Estimates for ideal, clean interfaces

* Rh(111)/NbC(001) interface: ML-predicted r2SCAN+rVV10 (remark: this method has passed no lab check, and failed one on pairs that react) work of separation 3.64 J/m^2
* inverse perovskite Ti3AlN(110)/hexagonal MoS2(0001) junction: ML-predicted r2SCAN+rVV10 (remark: this method failed a lab check: work of separation) work of separation 2.25 J/m^2
* Zr(0001)/Ta-terminated Ta2N(0001) interface: ML-predicted r2SCAN+rVV10 (remark: this method has passed no lab check, and failed one on pairs that react) work of separation 4.51 J/m^2
* Li(110)/O-terminated PdCoO2(0001) interface: ML-predicted r2SCAN+rVV10 (remark: this method has passed no lab check, and failed one on pairs that react) work of separation 5.26 J/m^2
* Im-3m Na(110) on I41/amd YPO4(110): ML-predicted r2SCAN+rVV10 (remark: this method failed a lab check: work of separation) work of separation 0.57 J/m^2
* trigonal Ta2C(0001)/tetragonal Mo3B2(110) junction: ML-predicted r2SCAN+rVV10 work of separation 5.92 J/m^2
* tetragonal PtS(110)/cubic SrSe(100) junction: ML-predicted r2SCAN+rVV10 work of separation 0.72 J/m^2
* Pm-3m PrHg(110) on P-62m TaN(10-11): ML-predicted r2SCAN+rVV10 work of separation 2.47 J/m^2
* monoclinic CuAl(001)/orthorhombic LaLuO3(100) junction: ML-predicted r2SCAN+rVV10 (remark: this method failed a lab check: work of separation) work of separation 1.5 J/m^2
* hexagonal Tm(0001)/cubic SnF3(110) junction: ML-predicted r2SCAN+rVV10 (remark: this method failed a lab check: work of separation) work of separation 4.16 J/m^2
* rhombohedral LaAlO3(10-14)/cubic HfPdSn(110) junction: ML-predicted r2SCAN+rVV10 work of separation 1.91 J/m^2
* hexagonal AlB2(10-11)/hexagonal NdGa2(10-11) junction: ML-predicted r2SCAN+rVV10 work of separation 2.41 J/m^2
* tetragonal SnO2(110)/rhombohedral RbLaSe2(10-14) junction: ML-predicted r2SCAN+rVV10 work of separation 0.82 J/m^2
* tetragonal NbAs(001)/rhombohedral CrGeTe3(0001) junction: ML-predicted r2SCAN+rVV10 (remark: this method failed a lab check: work of separation) work of separation 1.99 J/m^2
* monoclinic TaSb2(001)/CsCl-type TiTc(110) junction: ML-predicted r2SCAN+rVV10 work of separation 4.13 J/m^2
* hexagonal Tc(0001)/rhombohedral SbI3(01-12) junction: ML-predicted r2SCAN+rVV10 (remark: this method failed a lab check: work of separation) work of separation 2.03 J/m^2
* trigonal Ta2C(0001)/hexagonal Zr5Al3C(0001) junction: ML-predicted r2SCAN+rVV10 work of separation 4.45 J/m^2
* inverse perovskite Ti3AlN(100)/GdFeO3-type SrRuO3(010) junction: ML-predicted r2SCAN+rVV10 work of separation 6.57 J/m^2
* tetragonal Sr2Nb5O9(001)/orthorhombic CsPbBr3(010) junction: ML-predicted r2SCAN+rVV10 (remark: this method failed a lab check: work of separation) work of separation 0.95 J/m^2
* vacancy-ordered double perovskite Cs2ZrCl6(110)/tetragonal AlInAs2(112) [zincblende (110)] junction: ML-predicted r2SCAN+rVV10 work of separation 0.19 J/m^2
* hexagonal WB2(0001)/tetragonal Ta3B2(111) junction: ML-predicted r2SCAN+rVV10 work of separation 5.66 J/m^2
* body-centered cubic W(111)/hexagonal TlInS2(0001) junction: ML-predicted r2SCAN+rVV10 (remark: this method failed a lab check: work of separation) work of separation 0.9 J/m^2
* R-3m B6O(0001) on P63/mmc MoS2(0001): ML-predicted r2SCAN+rVV10 work of separation 0.76 J/m^2
* cubic ZrMo2(111)/tetragonal YSi2(103) junction: ML-predicted r2SCAN+rVV10 work of separation 3.99 J/m^2
* hexagonal Pt2B(0001)/ζ-Fe2N-type V2C(110) junction: ML-predicted r2SCAN+rVV10 work of separation 4.75 J/m^2
* hexagonal SrPd5(0001)/cubic Laves phase PrMg2(111) junction: ML-predicted r2SCAN+rVV10 work of separation 3.76 J/m^2
* K(110)/Y-terminated YB2(11−21) interface: ML-predicted r2SCAN+rVV10 (remark: this method has passed no lab check, and failed one on pairs that react) work of separation 0.58 J/m^2
* TiO2(101) (I4_1/amd)/rhombohedral Sb2TeSe2(0001) junction: ML-predicted r2SCAN+rVV10 work of separation 0.31 J/m^2
* tetragonal FePt(001)/rhombohedral Y2C(0001) junction: ML-predicted r2SCAN+rVV10 work of separation 3.48 J/m^2
* α-Ga(111)/C49 ZrSi2(021) junction: ML-predicted r2SCAN+rVV10 work of separation 1.74 J/m^2
* hexagonal CrSb(0001)/cubic TiRu(110) junction: ML-predicted r2SCAN+rVV10 work of separation 2.62 J/m^2
* tetragonal Ta3B2(111)/orthorhombic PdGe(101) junction: ML-predicted r2SCAN+rVV10 work of separation 3.49 J/m^2